Estimated by a model fitted to DFT

compound, theory, remark, ideal work of separation (W_sep) [J/m^2]
P63/mmc InGaO3(11-20) on I-4 ZnGa2Te4(100), surrogate r²SCAN+rVV10, -, 0.52
LaTe(100) on top of NbRh3(111), surrogate r²SCAN+rVV10, -, 2.61
Pm-3m NiAl(110) on P6/mmm ZrB2(0001), surrogate r²SCAN+rVV10, -, 4.19
Pnma PdSi(101) on Pnma BaH2(001), surrogate r²SCAN+rVV10, this method failed a lab check: work of separation, 1.22